{"compound": "BaVO3I", "space_group": "Pnma", "method": "ML-r²SCAN", "intensity of the strongest infrared line [km/mol]": 1974}
{"compound": "Ba2PBr", "space_group": "R-3m", "method": "ML-r2SCAN+rVV10 shifted to the HSE06 gap", "optical anisotropy Δn (589 nm)": 0.07}